Q: What does ML-r²SCAN give for the (10-10) surface of Ca5Se2S3 (P63/m) (from the bulk band edges)?
A: The valence band maximum below the vacuum level is 4.89 eV.

Q: What does ML-r²SCAN give for the (120) surface plane of B₆CLi (Amm2) (from the bulk band edges)?
A: The valence band maximum below the vacuum level is 5.39 eV.

Task: estimate the ML-r²SCAN result for the (001) surface plane of O₅Pd₂W (Cmcm) (from the bulk band edges).
Answer: valence band maximum below the vacuum level 5.70 eV

Q: What does ML-r2SCAN+rVV10 give for the (001) surface plane of Ba₂F₂S (I4/mmm) (from the bulk band edges)?
A: The valence band maximum below the vacuum level is 5.64 eV.